* CsBiBrCl3 (C2, #5): ML-r2SCAN+rVV10 E_ZPE 19.2 meV atom⁻¹
* Zr3Au3S (R-3, #148): ML-r²SCAN E_ZPE 26.0 meV atom⁻¹
* SrMgAg2SbP (P-1, #2): ML-r2SCAN+rVV10 E_ZPE 25.5 meV atom⁻¹
* Ca2Ti4OsO7F10 (P21, #4): ML-r²SCAN E_ZPE 62.0 meV atom⁻¹